{"compound": "ZrPtSn", "space_group": "#103", "method": "ML-r2SCAN + SOC", "energy separation of the spin-split valence bands [meV]": 0.42}
{"compound": "BaCa2Si3O9", "space_group": "P-1", "method": "ML-r2SCAN + SOC", "energy separation of the spin-split valence bands [meV]": 0.00}
{"compound": "C10H6O8", "space_group": "#14", "method": "ML-r2SCAN + SOC", "energy separation of the spin-split valence bands [meV]": 0.00}
{"compound": "C6H8BaO10Se2", "space_group": "#2", "method": "ML-r2SCAN + SOC", "energy separation of the spin-split valence bands [meV]": 0.00}
{"compound": "Fr2KAs2Cl9", "space_group": "P321", "method": "ML-r2SCAN + SOC", "energy separation of the spin-split valence bands [meV]": 0.11}
{"compound": "Cu8Si3GeS12", "space_group": "Cmc21", "method": "ML-r2SCAN + SOC", "energy separation of the spin-split valence bands [meV]": 0.14}
{"compound": "Ca5SiO4(AsO4)2", "space_group": "#2", "method": "ML-r2SCAN + SOC", "energy separation of the spin-split valence bands [meV]": 0.00}
{"compound": "N9H7I2Os", "space_group": "#2", "method": "ML-r2SCAN + SOC", "energy separation of the spin-split valence bands [meV]": 0.00}
{"compound": "K3ReS2(CN)4", "space_group": "#2", "method": "ML-r2SCAN + SOC", "energy separation of the spin-split valence bands [meV]": 0.00}
{"compound": "La3NSe3", "space_group": "#62", "method": "ML-r2SCAN + SOC", "energy separation of the spin-split valence bands [meV]": 0.00}
{"compound": "C26H37BrO6SPt", "space_group": "P1", "method": "ML-r2SCAN + SOC", "energy separation of the spin-split valence bands [meV]": 12.00}
{"compound": "InMoO4F", "space_group": "#12", "method": "ML-r2SCAN + SOC", "energy separation of the spin-split valence bands [meV]": 0.00}